Machine-learning estimates, not calculations

Compound  Theory  Remark  Result
film of bcc Cr(110) on hexagonal Mg(101̄1)  surrogate r²SCAN+rVV10  -  work of separation (WoS) 2.58 J/m^2
film of rhombohedral SrSn₂As₂(0001) on cubic HoTe(100)  surrogate r²SCAN+rVV10  -  work of separation (WoS) 0.69 J/m^2
film of tetragonal TiSb₂(112) on monoclinic Ta₂O₅(100)  surrogate r²SCAN+rVV10  this method failed a lab check: work of separation  work of separation (WoS) 1.24 J/m^2
film of Pu2C3-type Y₂C₃(100) on hexagonal NbAu₂(112̄0)  surrogate r²SCAN+rVV10  -  work of separation (WoS) 2.72 J/m^2
P4/mmm TiAl(001) on P-43m Cu3NbSe4(100)  surrogate r²SCAN+rVV10  this method failed a lab check: work of separation  work of separation (WoS) 2.83 J/m^2
film of kesterite Cu₂ZnSnS₄(100) on anti-PbCl2-type Cs₂S(100)  surrogate r²SCAN+rVV10  -  work of separation (WoS) 0.58 J/m^2
Im-3m Na(110) on C2/m Nb6C5(110)  surrogate r²SCAN+rVV10  -  work of separation (WoS) 1.4 J/m^2
film of orthorhombic CsCuO(110) on chalcopyrite AgAlTe₂(101)  surrogate r²SCAN+rVV10  -  work of separation (WoS) 0.38 J/m^2
Fm-3m Au(100) on P213 CoSi(100)  surrogate r²SCAN+rVV10  -  work of separation (WoS) 2.58 J/m^2
film of orthorhombic IrSi(010) on cubic TaC(100)  surrogate r²SCAN+rVV10  -  work of separation (WoS) 2.48 J/m^2
film of orthorhombic Ir₂Si(001) on rhombohedral InF₃(011̄2)  surrogate r²SCAN+rVV10  this method failed a lab check: work of separation  work of separation (WoS) 0.91 J/m^2
Sc(0001)–NiSi(210) (MnP structure) interface  surrogate r²SCAN+rVV10  this method has passed no lab check, and failed one on pairs that react  interfacial cleavage energy 3.79 J/m^2